Surrogate-model predictions

Calculations on CoAl(110) in contact with LiNbO₃(112̄0) with ML-r2SCAN+rVV10 (remark: this method failed a lab check: a work of adhesion's change between two substrates) yield an ideal work of separation of 1.38 J m-2.
Calculations on NbN(100) (Fm3̄m) on a CaCN₂(011̄2) (R3̄m) substrate with ML-r2SCAN+rVV10 (remark: this method failed a lab check: work of separation) yield an ideal work of separation of 0.97 J m-2.